A fitted model's guesses for real and hypothetical materials (not first-principles results):

Within ML-r²SCAN, YV6Ga6 in Immm is found to have a free-carrier plasma frequency of 2.29 eV.
LaNb5Ga2 in Immm was studied in ML-r²SCAN, where its free-carrier plasma frequency equals 3.78 eV.
Cr3C in R-3c was studied in ML-r²SCAN, where its free-carrier plasma frequency equals 2.18 eV.
LaAgAs2 in P-6m2 was studied in ML-r2SCAN+rVV10, from the Fermi surface, where its average plasma frequency equals 3.81 eV.
CaPdGa5 in P4/mmm was studied in ML-r²SCAN, where its free-carrier plasma frequency equals 5.95 eV.
Within ML-r²SCAN, Sn in Cmmm is found to have a free-carrier plasma frequency of 9.37 eV.
Within ML-r²SCAN, Lu15Mn5Si3Sn9H4 in P4mm is found to have a free-carrier plasma frequency of 1.64 eV.
Within ML-r2SCAN+U+rVV10, K3Cu2Cl6 in Immm is found to have a free-carrier plasma frequency of 1.52 eV.
Within ML-r²SCAN, V4AlC7 in I-4m2 is found to have a free-carrier plasma frequency of 2.85 eV.
Mn3Fe3Co3Si4 in I-42d was studied in ML-r²SCAN, where its free-carrier plasma frequency equals 2.68 eV.
Sr2Ni9Sb2As3 in Cmcm was studied in ML-r²SCAN, where its free-carrier plasma frequency equals 2.73 eV.
UMgSnBi in Pmmm was studied in ML-r2SCAN+rVV10, where its free-carrier plasma frequency equals 4.48 eV.
Within ML-r²SCAN, Y5Ga2Sb in I4/mcm is found to have a free-carrier plasma frequency of 1.83 eV.
Within ML-r²SCAN, Sr4Ag3P in Pmm2 is found to have a free-carrier plasma frequency of 2.54 eV.
Within ML-r²SCAN, Nb2AuZn3 in Pmm2 is found to have a free-carrier plasma frequency of 3.74 eV.
Within ML-r2SCAN+U, Cu8NiHgF14 in I4/mmm is found to have a free-carrier plasma frequency of 0.82 eV.